Estimated by a model fitted to DFT

ML-estimated r2SCAN run on C54 TiSi2, interstitial F finished: diffusion barrier = 0.74 eV
estimated HSE06 run on Cu2O (Pn-3m), Mn in interstitial configuration, q = +2, cuprite finished: rate-limiting migration barrier = 0.53 eV
ML-estimated HSE06 run on α-quartz GeO2 (P3121), Mg on Ge's site next to Sr on Ge's site (remark: shallow levels aren't counted) finished: -2/-3 ionization level above the VBM = 4.4 eV
ML-estimated HSE06 run on 4H-SiC (P63mc), B on the Si sublattice in the first coordination shell of one F atom in place of a host C atom (remark: shallow levels aren't counted) finished: ε(+2/+1) measured down from the conduction band edge = 1.33 eV
surrogate HSE06 run on polar orthorhombic HfO2, interstitial Cr atom with Y at a site normally held by Hf as its nearest neighbour finished: pair binding energy (Y_Hf(-1) + Cr_i(+2) → Y_Hf–Cr_i(+1)) = 0.57 eV
ML-predicted HSE06 run on SiGe, ordered as zinc blende (the real alloy is random), Sn_Ge-Cr_i pair finished: binding energy (positive if they attract) (between neutral defects) = 0.12 eV
ML-estimated HSE06 run on β-Ga2O3 (C2/m), Te on O's site next to a vacancy of Ga finished: binding energy (positive if they attract) (between neutral defects) = 4.99 eV
ML-estimated HSE06 run on molybdenite (MoS2) (P63/mmc), substitutional Sr on the Mo site paired with one Mo atom in an interstitial position at nearest-neighbour distance finished: pair binding energy (Sr_Mo(-1) + Mo_i(+2) → Sr_Mo–Mo_i(+1)) = 1.58 eV